Output of a DFT surrogate for possibly hypothetical materials (not simulated directly).

ML-r2SCAN gives Pt₂Ni₄InSi₃ in C2/m an absorptive part ε2 of the complex permittivity for 633 nm light of 18.3.
ML-r²SCAN+rVV10 predicts that Rb4InSiBi2 in R-3m has an absorptive part ε2 of the complex permittivity for 633 nm light of 7.6.
ML-r2SCAN predicts that La₃PdS in C2/m has an absorptive part ε2 of the complex permittivity for 633 nm light of 10.8.
ML-r2SCAN predicts that Ti4Si2N in Fd-3m has an absorptive part ε2 of the complex permittivity for 633 nm light of 19.3.
ML-r2SCAN predicts that Mg₉Sn₃N₂ in P3̄m1 has an absorptive part ε2 of the complex permittivity for 633 nm light of 15.7.
ML-r2SCAN predicts that Y₄BiP₂ in Cmcm has an absorptive part ε2 of the complex permittivity for 633 nm light of 8.3.
ML-r2SCAN predicts that Sc₈CuAs₄S₅ in C2/m has an absorptive part ε2 of the complex permittivity for 633 nm light of 6.7.
ML-r2SCAN predicts that Sc₄AlP₃ in P2₁/m has an absorptive part ε2 of the complex permittivity for 633 nm light of 13.0.
ML-r2SCAN predicts that Ti₂Mo₃Al₅ in Cmmm has an absorptive part ε2 of the complex permittivity for 633 nm light of 21.1.
ML-r2SCAN predicts that Mg₃Ni₂PtTa₃ in P6̄2m has an absorptive part ε2 of the complex permittivity for 633 nm light of 24.9.
ML-r2SCAN gives Ca₂Pd₆SiB in R3̄m an absorptive part ε2 of the complex permittivity for 633 nm light of 17.5.
ML-r2SCAN predicts that Ba₇SrCa₈Hf₄ in Im3̄m has an absorptive part ε2 of the complex permittivity for 633 nm light of 9.8.
ML-r2SCAN predicts that La₂Ni₄SeSi₃ in P4̄m2 has an absorptive part ε2 of the complex permittivity for 633 nm light of 13.2.
ML-r2SCAN predicts that SrMg₃Pd in Pm3̄m has an absorptive part ε2 of the complex permittivity for 633 nm light of 14.5.
ML-r2SCAN gives ordered IrHg₀.₅Zn₀.₅ in C2/m an absorptive part ε2 of the complex permittivity for 633 nm light of 20.8.
ML-r2SCAN predicts that NiMn6P4 in P-6m2 has an absorptive part ε2 of the complex permittivity for 633 nm light of 20.1.
ML-r²SCAN+rVV10 gives Sr2GaTeSb2 in P-6m2 an absorptive part ε2 of the complex permittivity for 633 nm light of 5.2.
ML-r2SCAN predicts that Mg₃Au₄In in P4/mmm has an absorptive part ε2 of the complex permittivity for 633 nm light of 18.7.
ML-r2SCAN gives Li₄Yb(NbN₃)₂ in Pnnm an absorptive part ε2 of the complex permittivity for 633 nm light of 2.7.
ML-r2SCAN predicts that CaSr₂Zn₆ in P6/mmm has an absorptive part ε2 of the complex permittivity for 633 nm light of 6.6.
ML-r2SCAN predicts that La₄Mg₃Sc₁₆ in Im3̄m has an absorptive part ε2 of the complex permittivity for 633 nm light of 16.6.
ML-r2SCAN gives Y2NiSi2 in P4/mbm an absorptive part ε2 of the complex permittivity for 633 nm light of 18.6.
ML-r2SCAN predicts that La₄Ag₃Zn₂ in P3̄m1 has an absorptive part ε2 of the complex permittivity for 633 nm light of 17.7.
ML-r2SCAN gives TiTaMn₂ in P4/mmm an absorptive part ε2 of the complex permittivity for 633 nm light of 26.4.